Surrogate-model predictions for materials that may not exist:

Calculations on triclinic K2Ca3Si3O10 in #2 with ML-r²SCAN yield an isotopically pure average lattice thermal conductivity at 300 K (r2SCAN, BTE) of 2.35 W m⁻¹ K⁻¹.
With ML-r²SCAN, we obtain for tetragonal AlCr12Ga4Cu2Ni3S28 in #82 (evaluated at temperature T = 300 K) a κ_L (isotopically pure) of 8.3 W m⁻¹ K⁻¹.